Predictions of a model fitted to DFT for materials that may not exist (not simulated directly)

1. interface of AlSb with InAlAs (50% In) (substrate: AlAs₀.₃₁₂₅Sb₀.₆₈₇₅(001)): ML-HSE06 + SOC (remark: this method failed a lab check) conduction band discontinuity ΔEc (positive if higher in In₀.₅Al₀.₅As) -0.62 eV
2. interface of GaAsP (12.5% P) with InP (substrate: GaAs(001)): ML-HSE06 + SOC (remark: this method failed a lab check) conduction band discontinuity ΔEc (positive if higher in InP) -0.21 eV
3. interface of In₀.₃₁₂₅Al₀.₆₈₇₅As₀.₁₈₇₅Sb₀.₈₁₂₅ with HgMgSe (31.25% Hg) (substrate: GaSb(001)): ML-HSE06 + SOC (remark: this method failed a lab check) conduction band discontinuity ΔEc (positive if higher in Hg₀.₃₁₂₅Mg₀.₆₈₇₅Se) -0.90 eV
4. interface of InP with InAlAs (12.5% In) (substrate: In₀.₆₂₅Ga₀.₃₇₅P(110)): ML-HSE06 + SOC (remark: this method failed a lab check) conduction band discontinuity ΔEc (positive if higher in In₀.₁₂₅Al₀.₈₇₅As) 0.35 eV
5. ZnS0.125Se0.875/In0.0625Al0.9375As on GaAs(001): ML-HSE06 + SOC (remark: this method failed a lab check) conduction band discontinuity ΔEc (positive if higher in In₀.₀₆₂₅Al₀.₉₃₇₅As) 0.14 eV
6. interface of AlAsP (25% P) with AlGaAs (87.5% Al) (substrate: InP(001)): ML-HSE06 + SOC (remark: this method failed a lab check) conduction band discontinuity ΔEc (positive if higher in Al₀.₈₇₅Ga₀.₁₂₅As) 0.18 eV
7. interface of InGaSb (6.25% In) with AlAsSb (87.5% Sb) (substrate: AlAs₀.₂₅Sb₀.₇₅(001)): ML-HSE06 + SOC (remark: this method failed a lab check) conduction band discontinuity ΔEc (positive if higher in AlAs₀.₁₂₅Sb₀.₈₇₅) 0.33 eV
8. AlSb/Al0.4375Ga0.5625As0.5Sb0.5 on GaAs(001): ML-HSE06 + SOC (remark: this method failed a lab check) conduction band discontinuity ΔEc (positive if higher in Al₀.₄₃₇₅Ga₀.₅₆₂₅As₀.₅Sb₀.₅) 0.38 eV
9. In0.1875Al0.8125As/Al0.625Ga0.375As on GaAs(001): ML-HSE06 + SOC (remark: this method failed a lab check) conduction band discontinuity ΔEc (positive if higher in Al₀.₆₂₅Ga₀.₃₇₅As) 0.15 eV
10. Si0.6875Ge0.3125/Si0.75Ge0.25 on Si0.9375Ge0.0625(001): ML-HSE06 + SOC (remark: this method failed a lab check) conduction band discontinuity ΔEc (positive if higher in Si₀.₇₅Ge₀.₂₅) -0.02 eV
11. interface of InAs with In₀.₂₅Al₀.₇₅As₀.₁₈₇₅P₀.₈₁₂₅ (substrate: GaAs(001)): ML-HSE06 + SOC (remark: this method failed a lab check) conduction band discontinuity ΔEc (positive if higher in In₀.₂₅Al₀.₇₅As₀.₁₈₇₅P₀.₈₁₂₅) 0.64 eV
12. interface of Ge with In₀.₄₃₇₅Al₀.₅₆₂₅As₀.₇₅P₀.₂₅ (substrate: GaAs(001)): ML-HSE06 + SOC (remark: this method failed a lab check) conduction band discontinuity ΔEc (positive if higher in In₀.₄₃₇₅Al₀.₅₆₂₅As₀.₇₅P₀.₂₅) 0.21 eV
13. interface of InGaSb (25% In) with In₀.₆₂₅Al₀.₁₂₅Ga₀.₂₅As₀.₀₆₂₅P₀.₉₃₇₅ (substrate: In₀.₂₅Al₀.₇₅Sb(001)): ML-HSE06 + SOC (remark: this method failed a lab check) conduction band discontinuity ΔEc (positive if higher in In₀.₆₂₅Al₀.₁₂₅Ga₀.₂₅As₀.₀₆₂₅P₀.₉₃₇₅) -0.26 eV
14. interface of In₀.₃₇₅Ga₀.₆₂₅As₀.₅₆₂₅P₀.₄₃₇₅ with AlP (substrate: GaP(001)): ML-HSE06 + SOC (remark: this method failed a lab check) conduction band discontinuity ΔEc (positive if higher in AlP) -0.33 eV
15. interface of InAlAs (75% In) with In₀.₁₈₇₅Al₀.₈₁₂₅As₀.₁₈₇₅Sb₀.₈₁₂₅ (substrate: GaSb(001)): ML-HSE06 + SOC (remark: this method failed a lab check) conduction band discontinuity ΔEc (positive if higher in In₀.₁₈₇₅Al₀.₈₁₂₅As₀.₁₈₇₅Sb₀.₈₁₂₅) 1.09 eV
16. InSb/AlAs0.125Sb0.875 on AlAs0.125Sb0.875(001): ML-HSE06 + SOC (remark: this method failed a lab check) conduction band discontinuity ΔEc (positive if higher in AlAs₀.₁₂₅Sb₀.₈₇₅) 0.59 eV